Estimates, from a fitted model

# ML-estimated band gap E_g [eV]; ML-estimated bulk modulus K [GPa]; ML-estimated average atomic volume [Å³]; ML-estimated Debye temperature Θ_D [kelvin]
La0.56Y0.44H3: 2.2 71 10.53 430
AgTl0.5Rb0.5P2Se8: 1.7 20 27.3 155
Y2Mo2IO9: 2.7 79 15.76 326
LuAgSO: 2.6 90 16.56 254
S0.4Tb0.6H2: 3.0 61 10.67 372
I-4 Ag2ZnSn0.9Si0.1O4: 1.8 100 14.27 220
R-3m Bi2Te2.2O0.8: 0.31 44 29.0 154
NaYSe0.2Te1.8: 2.2 32 30.7 211